Predictions of a model fitted to DFT.

ML-r2SCAN with HSE06 band edges gives the point defect Vac_{Cl} in K₂SnCl₄F₂ (C2/m) (remark: further charges may be stable) an E(0/-1) - E_VBM of 3.60 eV.

ML-DD-RSH-CAM gives the point defect Oᵢ in Fe₁₂SiO₂₀ (I23) (remark: further charges may be stable) an E(0/-1) - E_VBM of 3.18 eV.

ML-DFT-HSE06 gives Th on Ti's site in BaMg3TiN4 (Cm) (remark: further charges may be stable) an E(0/-1) - E_VBM of 3.26 eV.

ML-r2SCAN with HSE06 band edges gives the point defect N_{Zn} in Mg₂Zn₂O₂SeS (P3m1) (remark: further charges may be stable) an E(0/-1) - E_VBM of 1.45 eV.

ML-DFT-HSE06 predicts that the point defect Si_{Sb} in indium aluminum antimonide (InAlSb₂) (P-4m2) (remark: further charges may be stable) has an E(0/-1) - E_VBM of 0.03 eV.

ML-r2SCAN with HSE06 band edges gives the point defect Be_{B} in Cu₂AlBSe₄ (I-4) (remark: further charges may be stable) an E(0/-1) - E_VBM of 0.12 eV.

ML-DFT-HSE06 predicts that the point defect Pt_{Cd} in cadmium zinc selenide (CdZn₃Se₄) (P-4m2) (remark: further charges may be stable) has an E(0/-1) - E_VBM of 1.51 eV.

ML-r2SCAN with HSE06 band edges predicts that C on N's site in BaSi6N8 (Imm2) (remark: further charges may be stable) has an E(0/-1) - E_VBM of 1.68 eV.

ML-r2SCAN with HSE06 band edges predicts that the point defect N_{S} in copper vanadium sulfide (Cu₃VS₄) (P-43m) (remark: further charges may be stable) has an E(0/-1) - E_VBM of 0.70 eV.

ML-r2SCAN with HSE06 band edges gives the point defect Cl_{S} in Sr₂P₂S₆ (P2₁/c) (remark: further charges may be stable) an E(0/-1) - E_VBM of 2.21 eV.

ML-DFT-HSE06 gives the point defect Vac_{Ag} in Rb₂Ag₄Ge₄Se₅S₂ (R3m) (remark: further charges may be stable) an E(0/-1) - E_VBM of 0.07 eV.

ML-r2SCAN with HSE06 band edges predicts that Al on Ti's site in TiO2 (P21/c) (remark: further charges may be stable) has an E(0/-1) - E_VBM of 0.60 eV.

ML-DD-RSH-CAM gives Tl on In's site in TlInTe2 (I4/mcm) (remark: further charges may be stable) an E(0/-1) - E_VBM of 0.31 eV.

ML-DFT-HSE06 gives the point defect Vac_{Si} in Al₂SiSe (I-42d) (remark: further charges may be stable) an E(0/-1) - E_VBM of 1.18 eV.

ML-DFT-HSE06 predicts that the point defect N_{O} in AgBi₃O₂(PO₄)₂ (P1) (remark: further charges may be stable) has an E(0/-1) - E_VBM of 0.93 eV.

ML-DFT-HSE06 gives Mg on Al's site in Cu2InAlTe4 (I-4) (remark: further charges may be stable) an E(0/-1) - E_VBM of 0.05 eV.

ML-r2SCAN with HSE06 band edges predicts that the point defect Oᵢ in NaLi₃GeO₄ (I4₁/a) (remark: further charges may be stable) has an E(0/-1) - E_VBM of 3.26 eV.

ML-DD-RSH-CAM gives the point defect Pd_{Ti} in aluminum titanium oxide (Al₂Ti₄O₁₁) (C2/c) (remark: further charges may be stable) an E(0/-1) - E_VBM of 3.55 eV.

ML-DD-RSH-CAM predicts that Li on Be's site in BeSnAs2 (I-42d) (remark: further charges may be stable) has an E(0/-1) - E_VBM of 0.02 eV.

ML-r2SCAN with HSE06 band edges predicts that the point defect N_{O} in GaBO₃ (R-3c) (remark: further charges may be stable) has an E(0/-1) - E_VBM of 3.05 eV.

ML-DD-RSH-CAM predicts that the point defect Vac_{P} in lithium scandium iridium phosphide (LiScIrP) (F-43m) (remark: further charges may be stable) has an E(0/-1) - E_VBM of 0.30 eV.

ML-DFT-HSE06 gives the point defect Sb_{Si} in SiO₂ (C2/c) (remark: further charges may be stable) an E(0/-1) - E_VBM of 4.51 eV.

ML-r2SCAN with HSE06 band edges gives the point defect Ru_{Ca} in calcium magnesium oxide (Ca₂MgO₃) (P-3m1) (remark: further charges may be stable) an E(0/-1) - E_VBM of 4.35 eV.